Machine-learning estimates, not calculations

We ran ML-r2SCAN on In migration by the vacancy mechanism in ZrO2 (P42/nmc) (tetragonal, on Zr's site, paired with a vacancy of Zr, charge -5) and found that its rate-limiting migration barrier is 2.7 eV.